Neural-network predictions for real and hypothetical materials (not first-principles results).

1. HgZn$_{2}$Se$_{3}$ (P2$_{1}$/m): ML-r²SCAN+rVV10 shifted to the HSE06 gap maximum theoretical PV efficiency for a 0.5-micrometer-thick absorber (direct absorption only) 29 %
2. Hg(PF$_{6}$)Cl (C2): ML-r²SCAN+rVV10 electron density-of-states effective mass 0.8 mₑ
3. CsSiClO$_{6}$ (P312): ML-r2SCAN max. coupling kt² 0.0 %
4. SrCd$_{8}$As$_{6}$ (R$\bar{3}$): ML-r²SCAN+SOC conduction-electron spin splitting 0 meV